# Values estimated by a neural network for possibly hypothetical materials (not first-principles results)

ML-r²SCAN+rVV10 predicts that K-terminated KMgF3 (001) (cubic perovskite type) with a Cu (001) overlayer (remark: this method failed a lab check) has a work of separation of 0.29 J/m².